Estimated by a model fitted to DFT

{"compound": "cubic ZnS (110)/AgInTe2 (110)", "method": "ML-r2SCAN+rVV10", "ideal work of separation [J m-2]": 0.25}
{"compound": "LaOF (101)/MgI2 (0001)", "method": "ML-r2SCAN+rVV10", "ideal work of separation [J m-2]": 0.31}
{"compound": "Hf3Te2 (001)/Cu3TaS4 (100)", "method": "ML-r2SCAN+rVV10", "remark": "this method failed a lab check: work of separation", "ideal work of separation [J m-2]": 0.68}
{"compound": "SrSn (111)/Rb3AuO (110)", "method": "ML-r2SCAN+rVV10", "remark": "this method failed a lab check: work of separation", "ideal work of separation [J m-2]": 0.56}
{"compound": "HfTe5 (010)/ScTe (10-10)", "method": "ML-r2SCAN+rVV10", "ideal work of separation [J m-2]": 0.5}
{"compound": "BaSrTi2O6 (100) [perovskite (110)]/CaZrO3 (100)", "method": "ML-r2SCAN+rVV10", "ideal work of separation [J m-2]": 2.75}
{"compound": "LaRh (010)/Pt3Ge (112)", "method": "ML-r2SCAN+rVV10", "ideal work of separation [J m-2]": 2.92}
{"compound": "MgCu2 (111)/Fe2O3 (0001)", "method": "ML-r2SCAN+rVV10", "remark": "this method failed a lab check: work of separation", "ideal work of separation [J m-2]": 3.48}
{"compound": "Cu3Sn (001)/Rb2HgO2 (001)", "method": "ML-r2SCAN+rVV10", "remark": "this method failed a lab check: work of separation", "ideal work of separation [J m-2]": 0.36}
{"compound": "Pnnm Zr2Se(010) on Fm-3m Ni(111)", "method": "ML-r2SCAN+rVV10", "ideal work of separation [J m-2]": 3.76}
{"compound": "ScPtSb (110)/LiBr (110)", "method": "ML-r2SCAN+rVV10", "ideal work of separation [J m-2]": 0.45}
{"compound": "BaMg2P2 (10-11)/CaSe (100)", "method": "ML-r2SCAN+rVV10", "ideal work of separation [J m-2]": 0.79}
{"compound": "CuZn (110) on top of N-terminated Ti3AlN (001) (antiperovskite type)", "method": "ML-r2SCAN+rVV10", "remark": "this method has passed no lab check, and failed one on pairs that react", "ideal work of separation [J m-2]": 2.38}
{"compound": "R-3m MoB2(10-14) on P63mc PbI2(0001)", "method": "ML-r2SCAN+rVV10", "remark": "this method failed a lab check: work of separation", "ideal work of separation [J m-2]": 0.5}
{"compound": "Er (0001)/RuB2 (001)", "method": "ML-r2SCAN+rVV10", "ideal work of separation [J m-2]": 4.04}
{"compound": "K (110) on top of Ga2O3 (100) (β-gallia structure)", "method": "ML-r2SCAN+rVV10", "remark": "this method failed a lab check: a work of adhesion's change between two substrates", "ideal work of separation [J m-2]": 0.77}
{"compound": "ZrTe (11-20)/AgInTe2 (001)", "method": "ML-r2SCAN+rVV10", "remark": "this method failed a lab check: work of separation", "ideal work of separation [J m-2]": 1.4}
{"compound": "Cu6Sn5 (100)/TiAl (001)", "method": "ML-r2SCAN+rVV10", "ideal work of separation [J m-2]": 3.47}
{"compound": "Co2FeSi (110)/InTe (110)", "method": "ML-r2SCAN+rVV10", "ideal work of separation [J m-2]": 1.88}
{"compound": "Ba5Ta4O15 (0001)/BiTaO4 (010)", "method": "ML-r2SCAN+rVV10", "ideal work of separation [J m-2]": 0.88}
{"compound": "I4/mmm MoSi2(110) on Fm-3m La(100)", "method": "ML-r2SCAN+rVV10", "ideal work of separation [J m-2]": 2.86}
{"compound": "P4mm PbTiO3(100) on Fm-3m Na2Se(111)", "method": "ML-r2SCAN+rVV10", "ideal work of separation [J m-2]": 0.93}
{"compound": "W (110) on top of C (0001) (graphite structure)", "method": "ML-r2SCAN+rVV10", "remark": "this method failed its lab check", "ideal work of separation [J m-2]": 0.67}
{"compound": "BaAgSb (0001)/rhombohedral MoS2 (0001)", "method": "ML-r2SCAN+rVV10", "ideal work of separation [J m-2]": 0.56}